Surrogate-model predictions

When α-V2C (010) covered by cubic LaNi2 (110) is calculated with estimated r2SCAN+rVV10, the work per unit area to separate the interface into two free surfaces is 3.7 J/m^2.